# Surrogate-model predictions (not calculations)

With ML-r2SCAN+rVV10, we obtain for rock salt-type HfN(110) covered by Zn(0001) (remark: this method failed a lab check) a contact angle of 0 degrees.

With ML-r2SCAN+rVV10, we obtain for LiHgBr3 (Pnma, #62) a hole density of states mass of 4.1 m_e.

With ML-r²SCAN, we obtain for Nb2Ru4Cu3 (P-3m1, #164) an absorption of a small sphere in water (700 to 1350 nm) of 2.81 μm²/μm³.

Calculations on LaRhO3 (Imma, #74) (at a temperature of 300 K) with ML-r²SCAN yield a lattice thermal conductivity of 5.7 W/(m K).

Calculations on NaLi3Zr2P2N2 (P3, #143) with ML-r2SCAN + spin-orbit coupling yield a conduction spin splitting coefficient α of 0.0838 eV Å.

Calculations on Y2Mg2Cu (I4/mmm) with ML-r²SCAN yield a unscreened plasma energy of free electrons of 3.91 eV.

With ML-r²SCAN, we obtain for YCoRhIn (F-43m) a permittivity at 633 nm (ε1) of -2.7.

With ML-r²SCAN, we obtain for Ti2CuRh3 (Cmmm) an interband ε2 (3 eV) of 28.4.

With ML-r²SCAN, we obtain for Sr3Ta2Mn8Ga6Ir11 (P6/mmm, #191) a resistivity times mean free path of 31.4 ×10⁻¹⁶ Ω m².

With ML-r2SCAN+rVV10, we obtain for La18Dy4Sb9Te3P9 (Pmma) a width of hyperbolic range of 0.000 eV.

Calculations on TaSnCl6 (C2, #5) with ML-r2SCAN+U+rVV10 yield a density of 3.92 g/cm³.

Calculations on ScS2 (P-3m1) with ML-r2SCAN+rVV10 yield a lowest plasmon of 2.2 eV.

With ML-r²SCAN, we obtain for BaTi2Si2 (I4/mmm, #139) a vibrational free energy (298 K) of -7 meV/atom.

With ML-r²SCAN, we obtain for CaScSi2Ge2 (Pm, #6) a net magnetic moment of 0.000 μB/atom.

Calculations on Hf2PdSc3 (P63/mmc, #194) with ML-r²SCAN yield a resistivity times mean free path along worst axis of 30.5 ×10⁻¹⁶ Ω m².

Calculations on Ba3NbN3Cl2 (P63cm, #185) with ML-r²SCAN yield a Debye temperature of 264 K.